Task: estimate the ML-r2SCAN+U result for ZnCa₄Se₅ (#71) (temperature: 300 K).
Answer: κ_L,c 2.06 W/mK

Q: What does ML-r2SCAN shifted to the HSE06 gap give for Ra₆ZnNiIr₂O₁₂ (#2)?
A: The limiting efficiency of a 0.5-micrometre-thick solar cell based on the direct absorption spectrum is 26.0 %.